ML-r2SCAN+rVV10 predicts that P6_3/mmc zirconium (10-10) on an Ibam Ba2ZnBi2 (011) substrate (remark: this method failed a lab check) has a work of separation per unit area of 1.85 J m⁻².
ML-BEEF-vdW, on RPBE's structures predicts that the (100) face of NiIr4Rh [Immm] has an E_ads(S) from BEEF-vdW of -2.24 eV.
ML-r2SCAN meta-GGA gives silica with a Mn3Rh metal gate (remark: a learned potential made the glass) an ideal work of separation with unrelaxed surfaces of 0.95 J m⁻².
ML-r2SCAN meta-GGA gives Mn2Fe3Sb4 [C2/m] a modulus of elasticity in shear of 28.5 GPa.
ML-r2SCAN meta-GGA gives AgBi3O4Cl2 [P1] an estimated band-gap energy of 2.26 eV.
ML-r2SCAN+rVV10 with HSE06 band edges gives monolayer GeS on TaN(110) (remark: this method failed a lab check) an electron Schottky barrier of 1.22 eV.
ML-r2SCAN+rVV10 predicts that a-In0.45Ga0.24Zn0.24Sn0.07O1.415 (remark: a learned potential made the glass) has a volumetric mass density of 6.25 g/cm³.
ML-r2SCAN meta-GGA predicts that the (111) surface of Ca3Bi4O9 [Cc] has a surface formation energy of 0.59 J m⁻².
ML-r2SCAN meta-GGA predicts that crystalline WZr on amorphous Al2O3 with 2 O/nm² between them (remark: a learned potential made the glass) has an ideal work of separation with unrelaxed surfaces of 3.28 J m⁻².
ML-r2SCAN meta-GGA predicts that La3Al4Ga3Ni2 [Pmma] has a plasma frequency of 2.51 eV.
ML-r2SCAN meta-GGA gives Tl4BeW2Se6 [C2] an ε(0) of 20.8.
ML-r2SCAN+rVV10 with HSE06 band edges predicts that F-43m aluminum phosphide (100) on I-42d cadmium tin arsenide (110), lattice match 2 has a valence band offset ΔEv (positive if lower in CdSnAs2) of -1.03 eV.
ML-HSE06 with spin–orbit coupling gives an In0.625Al0.0625Ga0.3125As/Al0.5Ga0.5As0.6875Sb0.3125 heterostructure, strained to InP (001) (remark: this method failed a lab check) a conduction band offset ΔEc (positive if lower in In0.625Al0.0625Ga0.3125As) of 0.84 eV.
ML-r2SCAN meta-GGA gives hafnium silicate with a largely disordered CaCr metal gate (remark: a learned potential made the glass) an ideal work of separation with unrelaxed surfaces of 2.99 J m⁻².
ML-r2SCAN meta-GGA gives TlMnAs3Se6 [P31c] an electron effective mass m* of 0.80 m0.
ML-r2SCAN meta-GGA gives the (01-15) face of Mn3FeGa [R3m] a surface formation energy of 1.70 J m⁻².